Estimates, from a fitted model

Columns: ML-estimated enthalpy of formation [eV/atom]; ML-estimated modulus of compression [GPa]
FeSrBO₄: -2.6 110
NdO2: -3.2 160
SbNbO: -1.4 150
NbAl₁.₇₃Cu₀.₂₇: -0.42 150
SH₈Zn₈: -0.13 44
KTa₀.₅₅Nb₀.₄₅O₃: -2.9 170
HfAs2: -0.9 130
Li₁₃.₉₅₇Si₄Ir₂.₄₆₃: -0.38 47
Co₁₂As₅: -0.17 160
Zr₃P₄: -1.3 130
Co3Cl4: -0.9 28
LaCu₀.₁₃Co₀.₈₇O₂.₉₉₂: -2.6 150
TiSr₂Br₈: -1.9 19
Fe2.92Ti0.08O4: -1.7 180
AgHF₂: -1.4 35
VNi₈: -0.09 200
HSbCu2O5: -1.2 78
Cu12Sb4S12.9O0.1: -0.32 44
Al2ZnBi6Br2O12: -1.8 68
WO2Cl2: -1.6 29
Al₁₂Pd: -0.20 90
Re₄Mn₃Ca₆O₂₃: -2.5 120
ZnDy2O4: -3.3 140
SrAs₂O₆: -2.1 110
Eu₀.₇Ba₀.₃O (No. 225): -3.1 90
Rh₂Se₃O₁₂: -0.75 59
SrF₂H₄O₂: -2.1 40
YEuO₃: -3.7 150
Cr₅Zn₃La₂O₁₈: -2.2 80
AlRb₃Cl₆ (No. 15): -2.2 16
In3ONSe2: -0.76 55
TiSr₁₃P₃N₇: -1.0 58